Machine-learning estimates, not calculations

ML-HSE06 hybrid DFT run on wurtzite GaN [P63mc], interstitial F next to interstitial N finished: pairing energy (E_F at midgap, positive = bound) = 1.08 eV
estimated HSE06 hybrid DFT run on rock salt magnesium oxide, hydrogen at an interstitial site complexed with yttrium on the magnesium site finished: pairing energy (neutral pair from neutral constituents, positive = bound) = 3.34 eV
surrogate HSE06 hybrid DFT run on 2H-MoS2 [P63/mmc], N on S's site next to Y on Mo's site finished: pairing energy (neutral pair from neutral constituents, positive = bound) = 0.78 eV
surrogate HSE06 hybrid DFT run on zinc blende Si0.5Ge0.5, gallium on the germanium site complexed with aluminum on the germanium site, alloy with ordered site occupancy finished: pairing energy (Al_Ge (q = -1) + Ga_Ge (q = -1) + 2 h⁺ -> (Al_Ge–Ga_Ge) (q = 0), positive = bound) = -0.03 eV
estimated r2SCAN meta-GGA run on monoclinic hafnium oxide [P2_1/c, no. 14], tellurium interstitial migration, q=0 finished: migration barrier = 1.94 eV
ML-HSE06 hybrid DFT run on rutile SnO2 [P42/mnm], C on Sn's site next to Ni on Sn's site (remark: shallow levels aren't counted) finished: E_CBM - E(−/2−) = 0.86 eV
estimated HSE06 hybrid DFT run on α-alumina, beryllium at an interstitial site complexed with the aluminum vacancy (remark: shallow levels aren't counted) finished: acceptor ionization energy (0/−) = 1.44 eV
ML-estimated HSE06 hybrid DFT run on beta-silicon nitride, lithium at an interstitial site complexed with magnesium on the silicon site finished: pairing energy (neutral pair from neutral constituents, positive = bound) = 5.63 eV
ML-estimated HSE06 hybrid DFT run on bixbyite indium oxide, zinc on the indium site complexed with tellurium on the oxygen site finished: pairing energy (Te_O (q = 0) + Zn_In (q = -1) -> (Te_O–Zn_In) (q = -1), positive = bound) = 0.81 eV
estimated HSE06 hybrid DFT run on monoclinic zirconia [P2_1/c, no. 14], interstitial oxygen complexed with chromium at an interstitial site finished: pairing energy (neutral pair from neutral constituents, positive = bound) = 3.08 eV
ML-estimated HSE06 hybrid DFT run on diamond cubic silicon, sodium at an interstitial site complexed with lithium at an interstitial site finished: pairing energy (neutral pair from neutral constituents, positive = bound) = 0 eV
estimated HSE06 hybrid DFT run on 4H-silicon carbide [P6_3mc, no. 186], nickel at an interstitial site complexed with iron at an interstitial site (remark: shallow levels aren't counted) finished: E_CBM - E(0/−) = 0.21 eV
ML-r2SCAN meta-GGA run on bixbyite yttrium oxide [Ia-3, no. 206], hafnium interstitial migration, q=+4 finished: migration barrier = 1.98 eV
ML-HSE06 hybrid DFT run on argutite (germanium dioxide), lithium at an interstitial site complexed with tin on the germanium site finished: pairing energy (neutral pair from neutral constituents, positive = bound) = 0.03 eV
ML-estimated r2SCAN meta-GGA run on AlN [P63mc], Cl migration by the vacancy mechanism, wurtzite, on N's site, paired with a vacancy of N, charge +3 finished: migration barrier = 4.52 eV
ML-estimated HSE06 hybrid DFT run on zinc blende indium phosphide [F-43m, no. 216], vanadium at an interstitial site complexed with lanthanum on the indium site (remark: shallow levels aren't counted) finished: E(2+/+) - E_VBM = 0.7 eV
surrogate HSE06 hybrid DFT run on 2H-tungsten diselenide [P6_3/mmc, no. 194], nitrogen on the selenium site complexed with bromine on the selenium site finished: pairing energy (neutral pair from neutral constituents, positive = bound) = 1.63 eV
ML-predicted HSE06 hybrid DFT run on InGaZnO4 [P2/m], Al on Ga's site next to Hf on Ga's site, an ordered alloy finished: pairing energy (neutral pair from neutral constituents, positive = bound) = 0.08 eV
surrogate r2SCAN meta-GGA run on hcp titanium [P6_3/mmc, no. 194], vacancy-assisted diffusion of substitutional nitrogen on titanium sites finished: migration barrier = 1.59 eV
surrogate HSE06 hybrid DFT run on diamond-cubic germanium, vanadium at an interstitial site complexed with substitutional palladium finished: pairing energy (Pd_Ge (q = 0) + vanadium_i (q = +1) -> (Pd_Ge–vanadium_i) (q = +1), positive = bound) = 1.13 eV
surrogate HSE06 hybrid DFT run on hexagonal La2O3 [P-3m1], Fe on La's site next to Zr on La's site finished: pairing energy (Fe_La (q = 0) + Zr_La (q = +1) -> (Fe_La–Zr_La) (q = +1), positive = bound) = 0.23 eV
surrogate r2SCAN meta-GGA run on rock salt titanium nitride [Fm-3m, no. 225], vacancy-assisted diffusion of substitutional hydrogen on titanium sites finished: migration barrier = 2.55 eV
estimated HSE06 hybrid DFT run on ZnO [P63mc], As migration by the interstitial mechanism, wurtzite, charge -1 finished: migration barrier = 1.03 eV
ML-predicted HSE06 hybrid DFT run on zinc blende cadmium telluride [F-43m, no. 216], oxygen at an interstitial site complexed with lithium on the cadmium site (remark: shallow levels aren't counted) finished: acceptor ionization energy (0/−) = 0.39 eV